Approximate values from a learned model for possibly hypothetical materials (not first-principles results).

Formula	Method	Remark	V<sub>th</sub> shift [V]
amorphous SiO2/HfO2 with an oxide layer of 75% Sc and 25% Ge	ML-r²SCAN	a learned potential made the glass; this method failed a lab check; the HfO2 is largely crystalline	-0.119
amorphous SiO<sub>2</sub>/HfO<sub>2</sub> gate stack with 75% Ti–25% Al oxide dipole layer	ML-r²SCAN	a learned potential made the glass; this method failed a lab check; the HfO2 is largely crystalline	0.006